Estimates, from a fitted model

compound | ML-estimated lattice parameter a [nm]
CaF6MgSr (P-31c, No. 163), 0.5614
Sn2Sr3 (P4/mbm, No. 127), 0.882
Cu2OV4 (Fd-3m, No. 227), 0.935
Fe2MnSn0.25Sb0.75 (P63/mmc), 0.5543
Cl6LiMo (R3, No. 146), 0.739
Ru0.8Co0.2O2 (P42/mnm), 0.5040
CeF4Rb (P-6, No. 174), 0.683
AlFNi2O3 (P4/nmm, No. 129), 0.6216